| Compound | Space group | System | Functional | Remark | Result |
|---|---|---|---|---|---|
| orthorhombic Fe3Te2(112) | Cmcm | - | ML-r2SCAN+rVV10 | - | work function Φ 4.45 eV |
| orthorhombic InAl4LaCa2Te10 | Cmmm | - | ML-DFT (r2SCAN) | - | effective mass of electrons 0.57 m0 |
| monoclinic Bi4Na2S7 | P21/m | neutral sulfur vacancy (VS), S-rich | ML-r2SCAN+rVV10 | - | E_f 1.68 eV |
| In0.5625Al0.1875Ga0.25As/GaP heterostructure on Al0.8125Ga0.1875P(110) | - | - | ML-HSE06 with spin–orbit coupling | this method failed a lab check | CBO (GaP − In0.5625Al0.1875Ga0.25As) 0.70 eV |
| Ge (110)/Ag2GeS3 (100) heterointerface, lattice match 2 | - | - | ML-r2SCAN+rVV10 with HSE06 band edges | - | VBO (Ge − Ag2GeS3) 1.30 eV |
| triclinic ZnCO3·5H2O | P-1 | - | ML-hybrid DFT (HSE06) | - | estimated bandgap 6.23 eV |
| orthorhombic ZnMg14Ca2O17 | Pmm2 | - | ML-DFT (r2SCAN) | - | average lattice thermal conductivity κL at 300 K without isotope scattering (Boltzmann transport equation, r2SCAN) 12.9 W/m·K |
| tetragonal ordered Cd0.5Zn0.5Te | P-4m2 | aluminum-for-zinc substitution (AlZn) | ML-r2SCAN+rVV10 with HSE06 band edges | further charges may be stable | (+/0) CTL above the VBM 1.80 eV |
| a-Zn0.39In0.34Ga0.27O1.305 | - | - | ML-r2SCAN+rVV10 | a learned potential made the glass | formation energy per atom (E_form) -1.76 eV per atom |
| monoclinic HfTe2O6 | P21/c | at 300 K | ML-DFT (r2SCAN) | - | lattice thermal conductivity κl in the absence of isotopic disorder 1.45 W/m·K |
| Sc5Co2Pt | I4/mcm | (213) surface | ML-DFT (r2SCAN) | - | work function Φ 3.29 eV |
| crystalline Re3WN4 deposited on a-ZrO2 | - | - | ML-DFT (r2SCAN) | a learned potential made the glass; this method failed a lab check | eWF 4.46 eV |
| rhombohedral ordered NdMg2InSi0.875Ge0.125 | R-3 | - | ML-DFT (r2SCAN) | - | K0 57 GPa |
| Fe56Co36Nb8 amorphous alloy | - | - | ML-DFT (r2SCAN) | a learned potential made the glass; the modulus is about 15% above a fully relaxed glass's | elastic modulus 155 GPa |
| VPd3 on β-Ga2O3(001) | - | - | ML-r2SCAN with HSE06 band edges | this method failed a lab check | Schottky barrier to the conduction band 0.47 eV |
| Sr3SnO (110)/TbAsO4 (100) interface | - | - | ML-r2SCAN+rVV10 with HSE06 band edges | this method failed a lab check; 4f levels left out | Schottky barrier to the conduction band 0.72 eV |
| hexagonal Mn2Mo(10-11) | P63/mmc | - | ML-DFT (PBEsol) | - | surface energy σ 3.46 J/m² |
| ML arsenene contacted by Ru (0001) | - | - | ML-r2SCAN+rVV10 | - | ideal work of separation (unrelaxed) 2.04 J/m² |
| hexagonal Os4CeSi | P6/mmm | - | ML-DFT (r2SCAN) | - | plasma energy 3.05 eV |
| amorphous B0.8P0.2O1.7 on GaN | - | - | ML-r2SCAN with hybrid band edges | a learned potential made the glass; this method failed a lab check | CBO (B0.8P0.2O1.7 − GaN) 4.79 eV |
| orthorhombic NiZnSi(101) | Pnma | - | ML-RPBE | - | N adsorption energy (RPBE) 0.38 eV |
| Mg5Zn4Sn | P4/mmm | (111) surface | ML-DFT (r2SCAN) | - | work function Φ 3.86 eV |
| VNi deposited on a-Al2O3, with 4.5 interfacial O atoms per nm² | - | - | ML-DFT (r2SCAN) | a learned potential made the glass; this method failed a lab check | eWF 4.57 eV |
| a-Si52Co48 | - | - | ML-DFT (r2SCAN) | a learned potential made the glass | density (d) 6.36 g/cm^3 |
| ZrTa6Mn2Ir2Pb3 | Cm | (20-1) surface | ML-DFT (r2SCAN) | - | surface energy σ 1.65 J/m² |
| SnGeTe2 | Pm | - | ML-r2SCAN+rVV10 | - | hole effective mass mh* 0.136 m0 |
| hexagonal TiAg2Si3O9 | P63/m | - | ML-r2SCAN+rVV10 | - | formation energy per atom -2.53 eV per atom |
| MoO3 | P21/c | interstitial Mo | ML-r2SCAN with HSE06 band edges | further charges may be stable | (+/0) CTL above the VBM 2.91 eV |
| cubic ZrO2 (111)/Te4O9 (0001) heterointerface | - | - | ML-r2SCAN+rVV10 with HSE06 band edges | - | VBO (ZrO2 − Te4O9) -0.09 eV |
| hexagonal Ti20Zr2C15N3 | P63/mcm | - | ML-DFT (r2SCAN) | - | formation energy per atom -1.12 eV per atom |
| tetragonal Zn2SrP2 | I4/mmm | temperature: 300 | ML-DFT (r2SCAN) | - | average lattice thermal conductivity κL at 300 K without isotope scattering (Boltzmann transport equation, r2SCAN) 3.12 W/m·K |
| RhCo7Ga16 | I4/mmm | - | ML-DFT (r2SCAN) | - | K0 125 GPa |